Estimated by a model fitted to DFT

| formula | space group | case | method | remark | result |
|---|---|---|---|---|---|
| 3C-SiC | F-43m | single S atom replacing Si directly beside one In atom in place of a host Si atom | ML-HSE06 | - | binding energy (positive if they attract) (between neutral defects) 2.44 eV |
| rutile GeO2 | P42/mnm | Be_Ge-Cl_O pair | estimated HSE06 | shallow levels aren't counted | 0/-1 level below the conduction band minimum 2.8 eV |